Neural-network predictions for known or invented materials (not first-principles results):

With ML-r2SCAN+rVV10, we obtain for monolayer GaTe on NiAl(110) an unrelaxed work of adhesion of 0.54 J/m².